Properties predicted by machine learning.

ML-r2SCAN run on AgNb(AsO4)2 in P-3m1, 300 K finished: isotope-pure lattice thermal conductivity (LTC) = 1.23 W/mK
ML-r2SCAN+rVV10 run on Ba5La4Cd2Se13 in Immm, 300 K finished: isotope-pure lattice thermal conductivity (LTC) = 1.00 W/mK